Machine-learning estimates, not calculations

| Crystal | Functional | Remark | Work of separation [J/m²] |
|---|---|---|---|
| monoclinic CoGe(110) deposited on cubic Au(100) | surrogate r²SCAN+rVV10 | - | 2.56 |
| hexagonal TiB2(0001) deposited on orthorhombic Cu2MgSiS4(010) | surrogate r²SCAN+rVV10 | this method failed a lab check: work of separation | 2.78 |
| Fddd TiGe2(111) on Pnma Sr2Ge(100) | surrogate r²SCAN+rVV10 | this method failed a lab check: work of separation | 1.31 |
| orthorhombic NiSi(001) deposited on hexagonal ThIr5(11-21) | surrogate r²SCAN+rVV10 | - | 4.59 |
| orthorhombic HfGe2(010) deposited on monoclinic BiVO4(010) | surrogate r²SCAN+rVV10 | this method failed a lab check: work of separation | 2.11 |
| cubic NbC(100) deposited on SiO2(001) (P41212) | surrogate r²SCAN+rVV10 | this method failed a lab check: work of separation | 1.42 |
| cubic LuS(100) deposited on orthorhombic OsAs2(010) | surrogate r²SCAN+rVV10 | this method failed a lab check: work of separation | 1.99 |
| cubic Cs(110) deposited on cubic LaZn(100) | surrogate r²SCAN+rVV10 | - | 0.55 |
| cubic TmAu(110) deposited on tetragonal Cu2ZnSiTe4(110) | surrogate r²SCAN+rVV10 | this method failed a lab check: work of separation | 1.58 |
| hexagonal Tc(0001) deposited on rhombohedral PdCoO2(01-15) | surrogate r²SCAN+rVV10 | - | 3.53 |
| orthorhombic PbBi2S4(001) deposited on cubic K2SiF6(110) | surrogate r²SCAN+rVV10 | - | 0.24 |
| hexagonal Ti2InN(0001) deposited on cubic TaN(100) | surrogate r²SCAN+rVV10 | - | 4.12 |
| orthorhombic SrRuO3(100) deposited on cubic VFeSb(110) | surrogate r²SCAN+rVV10 | this method failed a lab check: work of separation | 3.06 |
| P63/mmc Tc(0001) on Fm-3m Au(110) | surrogate r²SCAN+rVV10 | - | 3.19 |
| orthorhombic Ni2Ge(100) deposited on rhombohedral BaGeF6(10-10) | surrogate r²SCAN+rVV10 | this method failed a lab check: work of separation | 0.48 |
| P-3m1 PtSe2(0001) on Pm-3m LiTl(111) | surrogate r²SCAN+rVV10 | - | 0.98 |
| hexagonal NbGe2(10-10) deposited on cubic ZnGa2O4(110) | surrogate r²SCAN+rVV10 | this method failed a lab check: work of separation | 1.71 |
| orthorhombic Ni3B(001) deposited on orthorhombic Ba2ZnAs2(110) | surrogate r²SCAN+rVV10 | this method failed a lab check: work of separation | 1.57 |
| VSi2(0001)–Mg(0001) interface | surrogate r²SCAN+rVV10 | this method has passed no lab check, and failed one on pairs that react | 1.95 |
| orthorhombic ScSi(010) deposited on cubic NdHg(110) | surrogate r²SCAN+rVV10 | - | 1.82 |
| hexagonal SrAg5(10-10) deposited on rhombohedral Sb2Te3(0001) | surrogate r²SCAN+rVV10 | this method failed a lab check: work of separation | 1.09 |
| Pm-3m Pd3Sn(111) on P-3m1 SrMg2Bi2(0001) | surrogate r²SCAN+rVV10 | this method failed a lab check: work of separation | 1.43 |
| hexagonal NiSb(10-10) deposited on cubic LaMg2(111) | surrogate r²SCAN+rVV10 | - | 2.31 |
| cubic Pd(100) deposited on cubic HoRh(111) | surrogate r²SCAN+rVV10 | - | 3.88 |
| F-43m CdTe(111)B on R-3m RbHoO2(0001) | surrogate r²SCAN+rVV10 | - | 0.44 |
| cubic BaZrO3(100) deposited on tetragonal Cu2ZnGeTe4(001) | surrogate r²SCAN+rVV10 | - | 1.11 |
| hexagonal HfB2(11-20) deposited on rhombohedral ZnSnF6(01-12) | surrogate r²SCAN+rVV10 | this method failed a lab check: work of separation | 1.62 |
| orthorhombic YSi(010) deposited on trigonal Mg4Ta2O9(0001) | surrogate r²SCAN+rVV10 | this method failed a lab check: work of separation | 1.27 |
| orthorhombic CaH2(001) deposited on tetragonal GdVO4(110) | surrogate r²SCAN+rVV10 | - | 0.81 |
| P4/nmm ThOSe(001) on F-43m ScNiBi(100) | surrogate r²SCAN+rVV10 | - | 0.99 |
| tetragonal MoSi2(001) deposited on orthorhombic Sb2S3(100) | surrogate r²SCAN+rVV10 | this method failed a lab check: work of separation | 1.16 |
| hexagonal Ti2AlN(0001) deposited on cubic Ti3InN(100) | surrogate r²SCAN+rVV10 | - | 3.96 |